Estimated by a model fitted to DFT

| compound | symmetry | case | functional | remark | result |
|---|---|---|---|---|---|
| wurtzite GaN | P63mc | beryllium at a gallium site paired with an oxygen interstitial | ML-predicted HSE06 | - | complex binding energy for total charge +1 1.66 eV |
| monoclinic HfO2 | - | nearest-neighbor pair of a vacant hafnium site and silver replacing a hafnium atom | ML-estimated HSE06 | shallow levels aren't counted | charge transition level (-5/-6) below the conduction band minimum 2.89 eV |
| alpha-quartz SiO2 | - | N_i defect directly beside the Ga-on-O substitution | ML-predicted HSE06 | shallow levels aren't counted | thermodynamic charge transition level (+2/+1) from the valence band 2.37 eV |
| θ-Al2O3 | - | Ag on Al's site next to interstitial Na | surrogate HSE06 | shallow levels aren't counted | 0/-1 ionization level above the VBM 1.75 eV |
| HfZrO4 | Pc | Cd on the Zr sublattice immediately neighbouring one C atom in place of a host Hf atom, an ordered alloy | ML-estimated HSE06 | shallow levels aren't counted | transition level above valence band (-1/-2) 1.46 eV |
| monoclinic ZrO2 | - | complex of substitutional C on the Zr sublattice and P at an O site | ML-HSE06 | - | complex binding energy with E_F at mid-gap 3.54 eV |
| 3C-SiC | - | N on C's site next to interstitial F | ML-HSE06 | - | stabilization energy of the pair in N_C(+1) + F_i(+1) → N_C–F_i(+2) -0.24 eV |
| wurtzite aluminium nitride | P6_3mc | vanadium interstitial migration, +3 charge state | ML-predicted DFT-r2SCAN | - | migration barrier 2.06 eV |
| diamond cubic Si | - | complex of Pt substituting for Si and an extra, interstitial N atom | ML-HSE06 | shallow levels aren't counted | ε(+1/0) above the valence band maximum 0.34 eV |
| bulk hexagonal BN | - | complex of a N_B substitution and a P atom occupying a B site | ML-HSE06 | shallow levels aren't counted | thermodynamic charge transition level (-1/-2) from the valence band 5.22 eV |
| BeO | P63mc | vanadium migration by the interstitial mechanism, wurtzite, charge +2 | estimated r²SCAN | - | migration barrier 2.01 eV |
| zinc-blende GaAs | - | O substituting for As next to substitutional Y on the Ga sublattice | ML-HSE06 | shallow levels aren't counted | thermodynamic charge transition level (+1/-1) from the valence band 0.89 eV |
| C-type Y2O3 | - | As on O's site next to Zr on Y's site | ML-estimated HSE06 | - | binding energy of the +4 complex -0.29 eV |
| rutile GeO2 | - | interstitial N directly beside Ti substituting for Ge | ML-estimated HSE06 | - | binding energy when E_F lies at mid-gap 0.31 eV |
| beta-Ga2O3 | C2/m | complex of germanium substituting for gallium and lanthanum replacing a gallium atom | surrogate HSE06 | shallow levels aren't counted | E_C − ε(+2/+1) 3.86 eV |
| WSe2 | P63/mmc | migration of interstitial Nb, bulk 2H, charge +2 | ML-estimated r2SCAN | - | diffusion barrier 1.69 eV |
| bixbyite In2O3 | - | Br replacing an O atom paired with interstitial C | ML-HSE06 | - | binding energy (positive if they attract) (between neutral defects) 0.05 eV |
| wurtzite ZnO | - | N_O-Cr_i pair | ML-predicted HSE06 | shallow levels aren't counted | transition level below conduction band (+2/+1) 1.41 eV |
| cubic CdTe | - | one Fe atom in place of a host Cd atom paired with substitutional Cl on the Te site at nearest-neighbour distance | ML-predicted HSE06 | - | binding energy, neutral complex from neutral partners 0.25 eV |
| α-Ge | - | single C atom replacing Ge next to interstitial Cr | surrogate HSE06 | - | neutral-state association energy 0.4 eV |
| zinc-blende ZnSe | - | F interstitial paired with an extra, interstitial Fe atom | estimated HSE06 | - | neutral binding energy 2.01 eV |
| anatase TiO2 | I41/amd | Mo on Ti's site next to Sc on Ti's site | surrogate HSE06 | - | association energy for Mo_Ti(+2) + Sc_Ti(-1) → Mo_Ti–Sc_Ti(+1) 0.24 eV |